These calculated values have been blurred a little, so none is exact.

At the approximate HSE06 + spin-orbit coupling level, the hole barrier from the first layer into the second for the Si1−xGex (x = 0.65625)/Si1−xSnx (x = 0.125) heterojunction on a (001) Si0.75Ge0.25 substrate is about 0.14 eV.
The hole barrier from the first layer into the second obtained with approximate dielectric-dependent hybrid + spin-orbit coupling for the β-Al0.5In0.25Ga1.25O3/β-Ga2O3 heterojunction on a (010) β-Al0.75Ga1.25O3 substrate (remark: this method failed a lab check: barrier for holes) is 0.02 eV.
The short answer is that the approximate HSE06 + spin-orbit coupling hole barrier from the first layer into the second for Al0.3125Ga0.6875P/GaP on GaP(001) is -0.1 eV.
Estimated hole barrier from the first layer into the second for the GaAs1−xSbx (x = 0.375)/Al0.8125Ga0.1875As0.625Sb0.375 heterojunction on a (001) InP substrate (approximate HSE06 + spin-orbit coupling): about 0.18 eV.
The approximate HSE06 + spin-orbit coupling number for the hole barrier from the first layer into the second of the HgxCd1−xTe (x = 0.5)/CdSe1−xTex (x = 0.875) heterojunction on a (001) Hg0.5Cd0.5Te substrate is 0.44 eV.
The hole barrier from the first layer into the second obtained with approximate HSE06 + spin-orbit coupling for the CdS1−xTex (x = 0.25)/CdS1−xSex (x = 0.375) heterojunction on a (001) CdS0.625Se0.375 substrate is about 0.40 eV.
For the hole barrier from the first layer into the second for the CdTe/HgxCd1−xTe (x = 0.5) heterojunction on a (001) CdTe substrate, the approximate HSE06 + spin-orbit coupling value is -0.17 eV.
Estimated hole barrier from the first layer into the second for the ZnSe/GaAs heterojunction on a (110) GaAs substrate (approximate HSE06 + spin-orbit coupling): -0.95 eV.
Using approximate dielectric-dependent hybrid + spin-orbit coupling, we find that the hole barrier from the first layer into the second for the NaSbO3/Ba0.5Pb0.5Zr0.25Ge0.75O3 heterojunction on a (001) LSAT substrate is about -1.7 eV.
